Formula, Functional, Free energy of segregation to grain boundaries [eV]
Ag(Zn) alloy at 400 K, ML-r²SCAN, -0.13